Ga2Al2C3 [P-1], Fe_Ga center, Δμ at the growth limit of lowest defect ΔH_f by ML-r2SCAN with HSE06 band edges (remark: further charges may be stable) => formation energy at the VBM for charge state -1 3.0 eV
SmLaCs2S4 [Pmma], V_Sm center, Δμ at the growth limit of lowest defect ΔH_f by ML-r2SCAN+rVV10 with HSE06 band edges (remark: further charges may be stable) => formation energy at the VBM for charge state -1 4.4 eV
K2SiS3 [P-1], Cl_Si center, Δμ at the growth limit of lowest defect ΔH_f by ML-r2SCAN+rVV10 with HSE06 band edges (remark: further charges may be stable) => formation energy at the VBM for charge state -1 3.4 eV
Ta2Cu3K3S8 [C2/c], F_S center, Δμ at the growth limit of lowest defect ΔH_f by ML-r2SCAN with HSE06 band edges (remark: further charges may be stable) => formation energy at the VBM for charge state -1 4.6 eV
Sn2Sr5As6 [Pbam], V_Sr center, Δμ at the growth limit of lowest defect ΔH_f by ML-r2SCAN+rVV10 with HSE06 band edges (remark: further charges may be stable) => formation energy at the VBM for charge state -1 2.1 eV
TaSr2N3 [C2/c], W_Ta center, Δμ at the growth limit of lowest defect ΔH_f by ML-r2SCAN with HSE06 band edges (remark: further charges may be stable) => formation energy at the VBM for charge state -1 3.8 eV
GaSb [F-43m], B_Sb center, Δμ at the growth limit of lowest defect ΔH_f by ML-r2SCAN+rVV10 with HSE06 band edges (remark: further charges may be stable) => formation energy at the VBM for charge state -1 2.6 eV
Na2Mg2AlP3O12 [Ibca], V_P center, Δμ at the growth limit of lowest defect ΔH_f by ML-r2SCAN with HSE06 band edges (remark: further charges may be stable) => formation energy at the VBM for charge state -1 9.6 eV
CuGePS [R3m], O_P center, Δμ at the growth limit of lowest defect ΔH_f by ML-r2SCAN with HSE06 band edges (remark: further charges may be stable) => formation energy at the VBM for charge state -1 2.5 eV
Ba2Y2O5 [C2/m], Mg on Y's site, in the growth that favours it most by ML-r2SCAN with HSE06 band edges (remark: further charges may be stable) => formation energy at the VBM for charge state -1 2.8 eV
Na5MnS4 [Pmmn], N on S's site, in the growth that favours it most by ML-r2SCAN with HSE06 band edges (remark: further charges may be stable) => formation energy at the VBM for charge state -1 4.1 eV
CaBaAsF [P4/nmm], As_F center, Δμ at the growth limit of lowest defect ΔH_f by ML-r2SCAN with HSE06 band edges (remark: further charges may be stable) => formation energy at the VBM for charge state -1 4.3 eV
CaAs [P-62m], Ge_As center, Δμ at the growth limit of lowest defect ΔH_f by ML-r2SCAN+rVV10 with HSE06 band edges (remark: further charges may be stable) => formation energy at the VBM for charge state -1 1.5 eV
Ta7BiO19 [P-6c2], Fe_Ta center, Δμ at the growth limit of lowest defect ΔH_f by ML-r2SCAN with HSE06 band edges (remark: further charges may be stable) => formation energy at the VBM for charge state -1 3.8 eV
ordered Mg0.5Cd0.5Te [P-4m2], Cu_Mg center, Δμ at the growth limit of lowest defect ΔH_f by ML-r2SCAN+rVV10 with HSE06 band edges (remark: further charges may be stable) => formation energy at the VBM for charge state -1 1.6 eV
Mg2CaAs2 [P-3m1], Fe_Ca center, Δμ at the growth limit of lowest defect ΔH_f by ML-r2SCAN+rVV10 with HSE06 band edges (remark: further charges may be stable) => formation energy at the VBM for charge state -1 2.7 eV